Estimates, from a fitted model

# ML-estimated band gap [electron volts]; ML-estimated thermal conductivity [W/(m K)]; ML-estimated high-frequency relative permittivity; ML-estimated bulk modulus [GPa]; ML-estimated Debye temperature [kelvins]
Tm0.97Er0.03VO4, 3.74 7.0 4.0 140 423
RuSb₀.₁Te₁.₉, 0.34 4.21 19 110 309
Bi2Se2.05S0.95, 0.40 1.05 19 44 188
lead tin selenide (Pb₀.₄₉Sn₀.₅₁Se), 0.23 0.94 25 48 184
indium aluminum antimonide (In₀.₈Al₀.₂Sb), 0.55 4.87 14 49 218
PtAg₉La₆Cs₃S₁₆, 1.93 0.461 6.3 47 219
ZrGeO3.8Se0.2, 4.52 5.3 4.5 220 559
La₂LiO₃F, 5.26 2.38 3.9 100 391